Surrogate-model predictions for materials that may not exist (not calculations).

We ran ML-r2SCAN meta-GGA on a (21̄1̄2) slab of trigonal strontium palladium rhodium oxide SrPdRhO₆ (No. 149) and found that its specific surface energy is 0.9 J/m2. We ran ML-r2SCAN meta-GGA on the (110) surface of Pd4AlSi (Pmc21) and found that its specific surface energy is 1.6 J/m2. When amorphous Hf0.6Al0.4O1.8 on GaP is calculated with ML-r2SCAN with hybrid band edges (remark: a learned potential made the glass; this method failed a lab check), the electron barrier height is 1.7 eV. When amorphous Hf54Al41La5 oxide is calculated with ML-r2SCAN+rVV10 (remark: a learned potential made the glass), the density ρ is 7.2 g/cm^3. We ran ML-DFT (PBEsol) on Ti2TaCr2 (R-3m) and found that its B_0 is 180 GPa. We ran ML-r2SCAN meta-GGA on orthorhombic titanium aluminum silicide Ti₂₀Al₃Si₇ (No. 40) and found that its B_0 is 136 GPa. When a neutral Mg vacancy in MgAu (Pm-3m) (Mg-rich) is calculated with ML-r2SCAN meta-GGA, the formation enthalpy is 1.5 eV. We ran ML-r2SCAN+rVV10 on amorphous Al₂O₃-SnO₂-ZnO-In₂O₃ (molar ratio 19.7:39.5:28.9:11.8) (remark: a learned potential made the glass) and found that its density ρ is 5.6 g/cm^3. We ran ML-r2SCAN meta-GGA on triclinic La₄Sc₄Cu₂AsP (No. 1) and found that its room-temperature resistivity is 195 μΩ·cm. We ran ML-r2SCAN+rVV10 on the Bi₂PTe₂ bilayer (remark: this method failed a lab check) and found that its W_sep is 0.33 J/m2. We ran an ML model of an optimally tuned hybrid with spin-orbit coupling on Ag2WSe4 (I-42m) and found that its estimated E_gap is 1.9 eV. We ran ML-HSE06 hybrid DFT on the Fᵢ defect in orthorhombic calcium aluminum fluoride Ca₃AlF₉ (No. 62) (remark: further charges may be stable) and found that its transition level ε(0/1+) measured from the VBM is 0.6 eV. When the Cu(111)/single-layer ZrS₃ contact is calculated with ML-r2SCAN+rVV10, the unrelaxed work of separation W_sep is 1.5 J/m2. When a-HfSiO₄ with a Pb₃Sr overlayer is calculated with ML-r2SCAN meta-GGA (remark: a learned potential made the glass), the unrelaxed work of separation is 1.2 J/m2. We ran ML-DFT (PBEsol) on Si2Ni3TeIr15 (Amm2) and found that its modulus of rigidity is 129 GPa. When LaOF(001) [P4/nmm] covered by Nb(111) [Im3̄m] is calculated with ML-r2SCAN+rVV10 with HSE06 band edges (remark: this method failed a lab check), the n-type SBH is 2.5 eV.